## Ge5Mn (C2/m)
ML-DFT (r2SCAN) results
cohesion energy calculated with SO coupling: 3.5 eV/atom

## Bi3Sc13O24 (C2)
ML-DFT (r2SCAN) results
magnitude of the hydrostatic piezoelectric coefficient dh: 3.3 pC/N

## Ru₄Au₄Zn (I4/mmm, #139)
ML-DFT (r2SCAN) results
ρ0λ along the best axis: 11 ×10⁻¹⁶ Ω m²

## SrGa2P2 (P63/mmc)
ML-DFT (r2SCAN) results
frequency of the highest polar LO mode: 337 1/cm

## ZnZr4Ni (C2/m)
ML-DFT (r2SCAN) results
energy of cohesion: 5.0 eV/atom

## Sr₃La₂Ni₄FeO₁₅ (P1, #1)
ML-r²SCAN+U results
slope of ln(magnetic moment) vs. ln(volume): 0.5

## Mg2CdBe2Te5 (I-4m2)
ML-r²SCAN+rVV10 and r²SCAN results
maximum k_t²: 0.1 %

## Y5Sc5Cd3Pd (P63/mmc)
ML-DFT (r2SCAN) results
VLT (10 nm film): 34 %